Estimated by a model fitted to DFT

| Formula | Theory | Remark | Work of separation W_sep [J/m2] |
|---|---|---|---|
| trigonal GeO₂ (011̄1) deposited on PbSe (110) | ML-predicted r2SCAN+rVV10 | - | 1.14 |
| P6/mmm YCo5(11-21) on Pnma Sr2Ge(010) | ML-predicted r2SCAN+rVV10 | this method failed a lab check: work of separation | 2.28 |
| LaH₂ (111) deposited on NdOBr (001) | ML-predicted r2SCAN+rVV10 | this method failed a lab check: work of separation | 0.48 |
| Fm-3m Pb(100) on F-43m AlP(110) | ML-predicted r2SCAN+rVV10 | this method failed a lab check: work of separation | 0.65 |
| Ca (110) deposited on KH (110) | ML-predicted r2SCAN+rVV10 | this method failed a lab check: work of separation | 0.77 |
| Fm-3m Co(111) on I4/mmm Bi2O2Se(112) | ML-predicted r2SCAN+rVV10 | this method failed a lab check: work of separation | 1.52 |
| cubic ZnS (110) deposited on ScVO₄ (101) | ML-predicted r2SCAN+rVV10 | - | 0.62 |
| Ta₂N (0001) deposited on RuTe₂ (111) | ML-predicted r2SCAN+rVV10 | this method failed a lab check: work of separation | 3.35 |
| Bi₂O₂Se (103) deposited on LaAsTe (001) | ML-predicted r2SCAN+rVV10 | - | 0.99 |
| HfH₂ (101) deposited on K₂PtCl₄ (201) | ML-predicted r2SCAN+rVV10 | this method failed a lab check: work of separation | 0.4 |
| Cu₃NbS₄ (100) deposited on Cu₂WS₄ (001) | ML-predicted r2SCAN+rVV10 | - | 0.66 |
| Ag₃Sn (001) deposited on MgPd (110) | ML-predicted r2SCAN+rVV10 | - | 1.88 |
| V₃Sn (100) deposited on AlP (100) | ML-predicted r2SCAN+rVV10 | this method failed a lab check: work of separation | 3.09 |
| CaAg (111) deposited on bcc W (110) | ML-predicted r2SCAN+rVV10 | - | 2.48 |
| MnAl (001) deposited on NaBr (100) | ML-predicted r2SCAN+rVV10 | this method failed a lab check: work of separation | 0.51 |
| P-3m1 PdTe2(0001) on P42/mnm MoO2(100) | ML-predicted r2SCAN+rVV10 | - | 0.45 |
| SrO (100) deposited on AgIn₅Se₈ (001) | ML-predicted r2SCAN+rVV10 | - | 0.51 |
| TaNi₃ (010) deposited on Ti₂C (110) | ML-predicted r2SCAN+rVV10 | - | 4.91 |
| Fd-3m YIr2(110) on Fm-3m ZrB12(100) | ML-predicted r2SCAN+rVV10 | - | 4.28 |
| FePt (101) deposited on CaAgP (101̄0) | ML-predicted r2SCAN+rVV10 | this method failed a lab check: work of separation | 2.52 |
| MnGa (001) deposited on Hf₂Te (001) | ML-predicted r2SCAN+rVV10 | - | 2.03 |
| Ca₃Ti₂O₇ (100) deposited on P (010) | ML-predicted r2SCAN+rVV10 | - | 0.45 |
| Nb₂GaC (0001) deposited on ZrNi₃ (101̄0) | ML-predicted r2SCAN+rVV10 | - | 5.17 |
| NiGe (001) deposited on TiAl₃ (101) | ML-predicted r2SCAN+rVV10 | - | 3.27 |
| ScB₂ (112̄0) deposited on LiBr (100) | ML-predicted r2SCAN+rVV10 | this method failed a lab check: work of separation | 0.57 |
| Rh (100) deposited on InBi (001) | ML-predicted r2SCAN+rVV10 | - | 2.85 |
| Sb₂Te₂Se (0001) deposited on MnTe (0001) | ML-predicted r2SCAN+rVV10 | - | 0.32 |
| CoPt (101) deposited on BaZnOS (011) | ML-predicted r2SCAN+rVV10 | this method failed a lab check: work of separation | 1.27 |
| RuAl (100) deposited on KH (100) | ML-predicted r2SCAN+rVV10 | this method failed a lab check: work of separation | 1.54 |
| Pmmn Cu3Sn(100) on Pnma YScO3(110) | ML-predicted r2SCAN+rVV10 | this method failed a lab check: work of separation | 0.95 |
| ScB₂ (0001) deposited on Nb₃Te (110) | ML-predicted r2SCAN+rVV10 | - | 7.31 |
| VH₂ (111) deposited on AlP (111)B | ML-predicted r2SCAN+rVV10 | this method failed a lab check: work of separation | 0.93 |